Crystal, Space group, Functional, Optical reflectivity R at 450 nm [%]
Pt3Ir7, C2/m, ML-r2SCAN meta-GGA, 75.0